Surrogate-model predictions

zinc-blende AlSb(100) grown on triclinic Fe3Al2Si3(001) was studied in estimated r²SCAN+rVV10, where its interface separation energy equals 2.63 J m⁻².

Within estimated r²SCAN+rVV10, tetragonal NbAs(101) grown on tetragonal Ta3B2(100) is found to have an interface separation energy of 3.71 J m⁻².

A15 Nb3Au(100) grown on orthorhombic MoP2(010) was studied in estimated r²SCAN+rVV10, where its interface separation energy equals 3.6 J m⁻².

Within estimated r²SCAN+rVV10, antiperovskite Ti3InN(100) grown on cubic MgAu(110) is found to have an interface separation energy of 2.14 J m⁻².